Machine-learning estimates, not calculations

## aluminum nitride, pair made of C replacing Al and Fe replacing Al
surrogate DFT-HSE06 results
remark: shallow levels aren't counted
(2−/3−) defect level above the top of the valence band: 5.34 eV

## diamond-cubic carbon [Fd-3m, #227], interstitial vanadium diffusion, q = -1
ML-estimated DFT-HSE06 results
migration barrier: 2.95 eV

## 4H-silicon carbide [P6_3mc, #186], pair made of B replacing C and a vanadium interstitial defect
ML-predicted DFT-HSE06 results
pair binding energy (energy released on pairing) for B_{C}′ + vanadium_{i}^{×} ⇌ (B_{C}–vanadium_{i})′: 0.38 eV

## silicon, pair made of O on a lattice site and a vanadium interstitial defect
ML-predicted DFT-HSE06 results
pair binding energy (energy released on pairing) for O_{Si}^{×} + vanadium_{i}^{•} ⇌ (O_{Si}–vanadium_{i})^{•}: 2.06 eV

## bixbyite indium oxide [Ia-3, #206], pair made of Sc replacing In and Si replacing In
ML-DFT-HSE06 results
pair binding energy (energy released on pairing) for neutral defects: 0.16 eV

## aluminum arsenide, interstitial La (La_{i}) diffusion, q = +3
ML-predicted DFT-r2SCAN results
migration barrier: 1.47 eV

## zinc selenide, pair made of Cl replacing Se and Sn replacing Zn
surrogate DFT-HSE06 results
remark: shallow levels aren't counted
(+/0) defect level above the top of the valence band: 2.39 eV

## HfZrO4 [Pc], S on O's site next to Ti on Zr's site, an ordered alloy
ML-predicted DFT-HSE06 results
remark: shallow levels aren't counted
(6+/4+) defect level above the top of the valence band: 1.06 eV

## gallium arsenide, pair made of S replacing As and a Co interstitial defect
ML-DFT-HSE06 results
remark: shallow levels aren't counted
(2+/0) defect level above the top of the valence band: 1.15 eV

## monoclinic zirconia [P2_1/c, #14], pair made of Mg replacing Zr and interstitial O
ML-estimated DFT-HSE06 results
remark: shallow levels aren't counted
(0/2−) defect level above the top of the valence band: 1.75 eV

## monoclinic HfO2 [P21/c], As on Hf's site next to O on Hf's site
estimated DFT-HSE06 results
pair binding energy (energy released on pairing) for As_{Hf}′ + O_{Hf}′′′′ ⇌ (As_{Hf}–O_{Hf})′′′′′: 0.48 eV

## tetragonal SrTiO3 [I4/mcm], C on O's site next to Fe on Sr's site
ML-DFT-HSE06 results
pair binding energy (energy released on pairing) for C_{O}^{••••} + Fe_{Sr}^{×} ⇌ (C_{O}–Fe_{Sr})^{••••}: 1.35 eV

## germanium, interstitial Mo (Mo_{i}) diffusion, q = +2
estimated DFT-r2SCAN results
migration barrier: 1.17 eV

## alpha-quartz SiO2 [P3221], Be on Si's site next to Ge on Si's site
ML-DFT-HSE06 results
remark: shallow levels aren't counted
(0/−) defect level above the top of the valence band: 2.15 eV

## Y3Al5O12 [Ia-3d], Hf migration by the interstitial mechanism, garnet, charge +4
surrogate DFT-r2SCAN results
migration barrier: 1.74 eV

## β-silicon nitride, pair made of Se replacing N and a vacancy on the N sublattice
estimated DFT-HSE06 results
pair binding energy (energy released on pairing) for Se_{N}′ + V_{N}′′ ⇌ (Se_{N}–V_{N})′′′: 1.37 eV

## bixbyite yttrium oxide [Ia-3, #206], Y-vacancy-assisted migration of Y-site Li, q = -5
ML-DFT-r2SCAN results
migration barrier: 1.97 eV

## alpha-alumina, pair made of Al on the O site and C replacing Al
ML-predicted DFT-HSE06 results
remark: shallow levels aren't counted
(6+/4+) defect level above the top of the valence band: 1.44 eV

## h-boron nitride [P6_3/mmc, #194], pair made of Mg replacing B and a vacancy on the N sublattice
estimated DFT-HSE06 results
pair binding energy (energy released on pairing) for EF at the CBM: 2.23 eV

## rutile TiO2 [P42/mnm], In on Ti's site next to a vacancy of O
estimated DFT-HSE06 results
pair binding energy (energy released on pairing) for In_{Ti}′ + V_{O}^{••} ⇌ (In_{Ti}–V_{O})^{•}: 0.18 eV

## zinc oxide, pair made of Cl replacing O and a Cu interstitial defect
ML-predicted DFT-HSE06 results
pair binding energy (energy released on pairing) for Cl_{O}^{•} + Cu_{i}^{•} ⇌ (Cl_{O}–Cu_{i})^{••}: -0.44 eV

## zircon-type hafnium silicate [I4_1/amd, #141], interstitial As (As_{i}) diffusion, q = +1
ML-predicted DFT-HSE06 results
migration barrier: 0.76 eV

## 2H-tungsten diselenide [P6_3/mmc, #194], pair made of P replacing W and Sc replacing W
ML-DFT-HSE06 results
pair binding energy (energy released on pairing) for P_{W}′ + Sc_{W}′′ ⇌ (P_{W}–Sc_{W})′′′: -0.5 eV

## rhombohedral perovskite lanthanum aluminate, pair made of Be replacing La and a K interstitial defect
ML-predicted DFT-HSE06 results
remark: shallow levels aren't counted
(2+/+) defect level above the top of the valence band: 0.41 eV